| Formula | Space group | System | Functional | Remark | E_vac − E_VBM [eV] |
|---|---|---|---|---|---|
| Ca21Sb8Br18 | Fm-3m | (100) surface | ML-DFT-r2SCAN | - | 4.16 |
| Li3P4IrO13 | C2/m | (100) surface | ML-DFT-r2SCAN | - | 5.22 |
| HoVO4 (holmium orthovanadate) | P3 | (20-21) surface | ML-r2SCAN+rVV10 | 4f levels left out | 7.36 |
| Rb2Nb4W2O17 | P-3m1 | (0001) surface | ML-DFT-r2SCAN | - | 6.55 |
| Zr2TiO6 | P21/c | (30-2) surface | ML-r2SCAN+rVV10 | - | 7.10 |
| BaSnNbN3 | P212121 | (101) surface | ML-DFT-r2SCAN | - | 3.47 |
| CsKSiSeS2 | P-1 | (10-1) surface | ML-r2SCAN+rVV10 | - | 4.25 |
| KBaAgSnS4 | I-4 | (132) surface | ML-r2SCAN+rVV10 | - | 5.02 |
| CuGeS2 | P-1 | (100) surface | ML-DFT-r2SCAN | - | 5.29 |
| CaGe4O9 | P321 | (10-11) surface | ML-DFT-r2SCAN | - | 7.08 |
| K4MgMnV2Ge2O12 | P-1 | (110) surface | ML-r2SCAN+U+rVV10 | - | 3.13 |
| CaAs2Se4 | C2 | (100) surface | ML-DFT-r2SCAN | - | 5.56 |